A fitted model's guesses for materials that may not exist

When HfNb6Ge6 (P6/mmm) is calculated with ML-DFT (r2SCAN), the real part of the relative permittivity at 633 nm is 2.7.
When B2TeS2 (P-31m) is calculated with ML-GW (G₀W₀@r2SCAN), the predicted min. direct gap (incl. SOC) is 2.80 eV.